ML estimates for real and hypothetical materials

Ca2NpP3 (#40) by ML-HSE06 => predicted lowest direct bandgap 1.03 eV
Al2Co24Cu3Rh3 (#25) by ML-r2SCAN => binding energy per atom relative to free atoms (SOC included) 4.58 eV per atom
ordered Si0.75Sn0.25O2 (#3) by ML-r2SCAN => highest longitudinal piezoelectric constant e 0.28 C/m²
Ca2MnReO6 (#14) by ML-r²SCAN+U shifted to the HSE06 gap => direct contribution to the absorption coefficient at 589 nm 11.4 per μm
Y2Zr3Ti3N7 (#148) by ML-r2SCAN => reflectance at 633 nm 61.5 %
Ba4YAg5 (#123) by ML-r2SCAN => universal anisotropy 0.114
AgSb3PtAu5 (#160) by ML-r2SCAN => absorptive part ε_2 of the complex permittivity for 633 nm light 22.6
MoVNi (P4/nmm) by ML-r2SCAN => reflectance at the dip 58.9 %
ScAsO3 (#160) by ML-r2SCAN => electronic part of the polarisability (α_el) 8.3 Å³ per formula unit
BaAs2O6 (P63/mcm) by ML-r2SCAN => phonon free energy at 50 K 76.8 meV per atom
Sr2Ge2Te4W17Se36 (#160) by ML-r²SCAN+rVV10 and r²SCAN => maximum IR mode intensity 339 km/mol
CsMnICl2 (P21/m) by ML-r²SCAN+U+rVV10 => predicted lowest direct bandgap 4.21 eV